crystal  symmetry  method  remark  result
BiCuI4  P4122  ML-r²SCAN+rVV10  -  estimated energy band gap 1.57 eV
Pt (100) (Fm-3m)/ScNiBi (100) (F-43m) interface  -  ML-r²SCAN+rVV10 with HSE06 band edges  this method failed a lab check  barrier height Φ$_{Bn}$ 0.32 eV
interface of CaHf$_{x}$Sn$_{1-x}$O$_{3}$ (x = 0.75) with AgTaO$_{3}$ grown on KTaO$_{3}$(001)  -  an ML model of a dielectric-dependent hybrid + spin-orbit coupling  this method failed a lab check  conduction-band edge of the second layer above that of the first layer -2.39 eV
amorphous Si71Ge25Hf4 oxide  -  ML-r²SCAN+rVV10  a learned potential made the glass  mass density 2.80 g/cm3